Crystal, Symmetry, Method, Volume [Å³/atom]
Ba₂Y₃InGe₂B₄O₁₈, "P1, No. 1", ML-r²SCAN, 11.9
Zr₂SC, "P6₃/mmc, No. 194", ML-r2SCAN+rVV10, 15.3
Zr₃Ta₂N₆, "I4̄m2, No. 119", ML-r²SCAN, 11.7
BaFe₁₃, "Fm3̄c, No. 226", ML-r²SCAN, 14.0